Surrogate-model predictions

Calculations on diffusion of interstitial zinc in 3C-SiC (q=0) with surrogate HSE yield a migration barrier of 1.54 eV.

Calculations on diffusion of interstitial iron in diamond-cubic Si (q=+2) with estimated HSE yield a migration barrier of 0.82 eV.

Calculations on boron incorporated on the hafnium sublattice next to silicon incorporated on the hafnium sublattice in monoclinic HfO2 with ML-predicted HSE yield a complex binding energy (positive = bound) for E_F at midgap of 0.91 eV.

Calculations on lithium incorporated on the hafnium sublattice next to yttrium incorporated on the zirconium sublattice in ZrHfO4 [Pc] (chemically ordered alloy) with surrogate HSE yield a complex binding energy (positive = bound) for (Li_Hf–Y_Zr)′′′′ formed from Li_Hf′′′ + Y_Zr′ of -0.32 eV.